Estimated by a model fitted to DFT

{"compound": "4H-SiC", "space_group": "P63mc", "system": "C on Si's site next to interstitial Mn", "method": "ML-HSE06", "complex binding energy for total charge +3 [eV]": 2.1}
{"compound": "β-Ga2O3", "space_group": "C2/m", "system": "nearest-neighbor pair of a Cu interstitial and N in place of one O atom", "method": "ML-HSE06", "remark": "shallow levels aren't counted", "ε(+4/+3) referenced to the valence band edge [eV]": 0.59}
{"compound": "baddeleyite-type HfO2", "system": "C on Hf's site next to Re on Hf's site", "method": "ML-estimated HSE06", "binding energy at E_F = mid-gap [eV]": 0.71}
{"compound": "ZrO2", "system": "Sn_Zr bound to a nearest-neighbour Zr vacancy, q = -4, tetragonal", "method": "ML-predicted HSE06", "kinetic barrier to long-range diffusion [eV]": 3.02}
{"compound": "Si", "system": "Ti on Si moving with a neighbouring V_Si [-1], diamond-cubic", "method": "ML-r2SCAN", "activation energy for migration [eV]": 1.8}
{"compound": "wurtzite AlN", "system": "first-neighbour pair formed by the Ge_Al substitutional defect and Ga at a site normally held by N", "method": "ML-estimated HSE06", "remark": "shallow levels aren't counted", "E(+4/+3) − E_VBM [eV]": 0.4}
{"compound": "alpha-Al2O3", "space_group": "R-3c", "system": "single Co interstitial with the Ta_Al substitutional defect as its nearest neighbour", "method": "surrogate HSE06", "remark": "shallow levels aren't counted", "(0/-1) level measured from the valence band maximum [eV]": 6.74}
{"compound": "zircon (ZrSiO4)", "system": "Cl interstitial paired with the Cl interstitial at nearest-neighbour distance", "method": "ML-estimated HSE06", "remark": "shallow levels aren't counted", "transition level above valence band (+2/+1) [eV]": 2.82}
{"compound": "quartz-type GeO2", "system": "Ti_Ge-Co_i pair", "method": "ML-estimated HSE06", "stabilization energy of the pair in Ti_Ge(0) + Co_i(-1) → Ti_Ge–Co_i(-1) [eV]": 0.47}
{"compound": "c-BN", "system": "O occupying one N site adjacent to a single Sc atom replacing B", "method": "estimated HSE06", "remark": "shallow levels aren't counted", "0/-1 ionization level above the VBM [eV]": 4.87}
{"compound": "diamond", "system": "first-neighbour pair formed by an interstitial Cr atom and a single Mg atom replacing C", "method": "ML-HSE06", "binding energy (positive if they attract) (Mg_C(0) + Cr_i(+1) → Mg_C–Cr_i(+1)) [eV]": 5}
{"compound": "zinc-blende GaAs", "system": "Mg on the Ga sublattice as a nearest neighbour of C at an interstitial site", "method": "estimated HSE06", "association energy for Mg_Ga(-1) + C_i(+1) → Mg_Ga–C_i(0) [eV]": 0.76}
{"compound": "CuAu-I ordered InGaAs2", "space_group": "P-4m2", "system": "P_In-Si_Ga pair, an ordered alloy", "method": "estimated HSE06", "remark": "shallow levels aren't counted", "E(+2/+1) − E_VBM [eV]": 0.22}
{"compound": "Ge", "space_group": "Fd-3m", "system": "vacancy-assisted Ta on Ge sites (with V_Ge) in the +1 charge state, diamond-cubic", "method": "ML-predicted r2SCAN", "hopping barrier for long-range diffusion [eV]": 1.61}
{"compound": "zinc-blende GaP", "system": "Y substituting for Ga paired with Y in place of one Ga atom", "method": "surrogate HSE06", "pair binding energy at total charge 0 [eV]": -0.11}
{"compound": "rock-salt MgO", "system": "first-neighbour pair formed by the Na-on-Mg substitution and Lu substituting for Mg", "method": "ML-HSE06", "pair binding energy (Lu_Mg(+1) + Na_Mg(-1) → Lu_Mg–Na_Mg(0)) [eV]": 0.43}
{"compound": "Si2N2O", "system": "0 state of Mg_i, orthorhombic", "method": "ML-predicted r2SCAN", "migration barrier [eV]": 0.68}
{"compound": "HfZrO4", "space_group": "Pc", "system": "In on Hf's site next to Si on Hf's site, an ordered alloy", "method": "surrogate HSE06", "remark": "shallow levels aren't counted", "transition level above valence band (+2/+1) [eV]": 0.43}
{"compound": "β-Si3N4", "space_group": "P63/m", "system": "extra O atom between lattice sites as a nearest neighbour of the Cd-on-Si substitution", "method": "surrogate HSE06", "remark": "shallow levels aren't counted", "position of the -2/-4 level above the VBM [eV]": 3.34}
{"compound": "cassiterite (SnO₂)", "system": "substitutional Hf impurity at the Sn site next to vanadium in an interstitial position", "method": "ML-predicted hybrid DFT (HSE06)", "binding energy of the complex for neutral pair from neutral constituents (isolated defects minus complex) [eV]": 0.25}
{"compound": "LaAlO3", "space_group": "R-3c", "system": "Re in interstitial configuration in the +2 charge state, rhombohedral", "method": "ML-estimated r2SCAN", "rate-limiting migration barrier [eV]": 1.95}
{"compound": "hexagonal La2O3", "system": "C_O-Ta_La pair", "method": "ML-predicted HSE06", "energy released by the reaction C_O(0) + Ta_La(+2) → C_O–Ta_La(+2) [eV]": 1.32}
{"compound": "cubic Y2O3", "space_group": "Ia-3", "system": "calcium at an yttrium site paired with sulfur in place of one oxygen atom", "method": "ML-HSE06", "remark": "shallow levels aren't counted", "depth of the +1/-1 level below the CBM [eV]": 3.54}
{"compound": "anatase TiO2", "system": "Ge replacing a Ti atom paired with a Cr interstitial", "method": "ML-estimated HSE06", "binding energy for all-neutral constituents [eV]": 0.19}
{"compound": "alpha-quartz SiO2", "system": "B on Si's site next to Br on O's site", "method": "ML-estimated HSE06", "defect-pair binding energy for B_Si(0) + Br_O(+1) → B_Si–Br_O(+1) [eV]": 1.47}
{"compound": "bulk 2H-MoS2", "system": "Al on Mo's site next to La on Mo's site", "method": "ML-HSE06", "equilibrium binding energy at the conduction band's bottom [eV]": -0.49}